{"compound": "I-43d Cu15Si4(100) on I4/mmm Ca4As2O(001)", "method": "ML-r2SCAN+rVV10 with HSE06 band edges", "remark": "this method failed a lab check", "Schottky barrier to the conduction band [eV]": 0.71}
{"compound": "orthorhombic Sm2GeO4Se", "space_group": "#57", "method": "ML-DFT-r2SCAN", "m_h [m0]": 0.89}
{"compound": "monoclinic GeGa2I2Br6", "space_group": "#12", "method": "ML-r2SCAN+U+rVV10", "electron band mass [m0]": 0.68}
{"compound": "monoclinic C9H13NO6S", "space_group": "#4", "system": "neutral O vacancy (VO), in the oxygen-rich limit", "method": "ML-DFT-r2SCAN", "formation energy E_f [eV]": 2.08}
{"compound": "hexagonal Pb3Ac5Ge", "space_group": "#193", "method": "ML-DFT-r2SCAN", "shear modulus μ [GPa]": 24.5}
{"compound": "monoclinic C10H20Hf2O8", "space_group": "#7", "method": "ML-r2SCAN+rVV10", "m_h [m0]": 4.7}
{"compound": "triclinic TiH19C20F5", "space_group": "#2", "method": "ML-DFT-HSE06", "estimated bandgap [eV]": 2.87}
{"compound": "orthorhombic Ni3Cs2Te4", "space_group": "#72", "system": "(101) face", "method": "ML-r2SCAN+rVV10", "ionization energy [eV]": 3.60}
{"compound": "F-43m ZnS(100) on P42/mnm MgF2(100), fit 2", "method": "ML-r2SCAN+rVV10 with HSE06 band edges", "valence band step from the substrate to the film [eV]": 5.38}
{"compound": "AgPb5ScO12", "space_group": "C2/m", "method": "ML-DFT-r2SCAN", "shear modulus μ [GPa]": 35.0}
{"compound": "monoclinic InCa2Ge", "space_group": "#11", "system": "(20-1) face", "method": "ML-DFT-r2SCAN", "vacuum work function [eV]": 2.89}
{"compound": "junction between InAlN (In fraction 0.25) and In0.0625Al0.625Ga0.3125N, coherently strained to (0001)-oriented Al0.125Ga0.875N", "method": "ML-HSE06 + SOC", "remark": "this method failed a lab check", "conduction band step from the first layer to the second layer [eV]": 0.49}
{"compound": "YIr2 contact to 3C-SiC(100)", "method": "ML-r2SCAN with HSE06 band edges", "remark": "this method failed a lab check", "Schottky barrier to the conduction band [eV]": 0.65}
{"compound": "Y3Mo/a-Al2O3 gate stack", "method": "ML-DFT-r2SCAN", "remark": "a learned potential made the glass", "unrelaxed W_sep [J/m²]": 3.57}
{"compound": "amorphous gallium aluminum lanthanum oxide (Al/(Ga+Al+La) = 0.27, La/(Ga+Al+La) = 0.16)", "method": "ML-DFT-r2SCAN", "remark": "a learned potential made the glass", "formation energy per atom (ΔE_f) [eV atom⁻¹]": -2.73}
{"compound": "monoclinic Au2CuFrS2", "space_group": "#12", "method": "ML-r2SCAN+rVV10", "estimated bandgap [eV]": 1.59}